These calculated values have been blurred a little, so none is exact.

Within approximate r2SCAN meta-GGA, the barrier to long-range migration in three dimensions for vacancy-mediated In diffusion on the Cu sublattice in fcc Cu comes to 1.03 eV.
In this work, the interfacial segregation energy relative to bulk In0.5Ga0.5As for Bi_As or Bi_P at the In0.5Ga0.5As/InP(001) interface (sheet concentration of 1.43×10¹⁴ atoms/cm²) at the approximate r2SCAN meta-GGA level is 0.01 eV.
Evaluating the minimum energy found with respect to the nearest pair for charge +1 and defect–defect distance 3.73 Å for the N_O-Vac_O complex in anatase TiO2 (I41/amd) (remark: N_O–v_O(+1) is lower with its parts further apart; a level of N_O–v_O may be missing) with approximate r2SCAN meta-GGA gives 0.23 eV.
As for P migration by the interstitial mechanism in SiO2 (P3221, α-quartz, charge +1) (remark: The lowest form's or the saddle's largest moves, in the smaller cell and then in HSE06, add up to over 0.8 Å, so HSE06's value is less sure), the migration barrier along [0 0 1] with approximate r2SCAN meta-GGA comes out at 0.90 eV.
The table lists the approximate HSE06+SOC valence band offset (In0.125Ga0.875As relative to GaAs0.625P0.375) for the In0.125Ga0.875As–GaAs0.625P0.375 heterointerface on GaAs(001) as 0.15 eV.
For the P-on-Ge defect in atomic layer 2 (site 4, next to 2 Ge and 2 Si atoms) of the Si0.5Ge0.5/amorphous Ti0.33(Si,Ge)0.67 junction, sample 3, we find the approximate HSE06+SOC change in electron barrier height (ΔΦB,n) to be -0.45 eV.
For a bilayer with GaSe on top of BiTeBr, we find the approximate r2SCAN+rVV10 with HSE06 band edges conduction band offset (GaSe relative to BiTeBr) to be 1.49 eV.
The value we adopt for the approximate PBE0 transition level ε(2+/1+) measured from the VBM of the Ag_Zn-Vac_O complex in wurtzite ZnO (P63mc) is 0.9 eV.
At the approximate r2SCAN+rVV10 with HSE06 band edges level, the valence band offset (HfSSe relative to HfSeS) for HfSeS on HfSSe (remark: this method failed a lab check: barrier for holes) is about -0.10 eV.
The table lists the approximate HSE06+SOC conduction band offset (GaAs0.5P0.5 relative to AlP) for the AlP–GaAs0.5P0.5 heterointerface on GaP(001) as 0.56 eV.
For Li in hcp Co at 550 K, the approximate r2SCAN meta-GGA free energy of grain boundary segregation is -0.09 eV.
Note that the approximate r2SCAN meta-GGA energy of segregation per defect for a Σ11(113) GB in Rh with two H interstitials (sites 1 and 2) is about -0.2 eV.
[approximate HSE06 hybrid DFT] The E_bind for neutral pair from neutral constituents (isolated defects minus complex) for the Al_Ge-Hf_Ge complex in alpha-quartz GeO2 (P3121) is 0.0 eV.
Method: approximate HSE06 hybrid DFT; property: E_bind for neutral pair from neutral constituents (isolated defects minus complex); structure: the La_Hf-Vac_O complex in ferroelectric orthorhombic HfO2; value: about 4.62 eV.
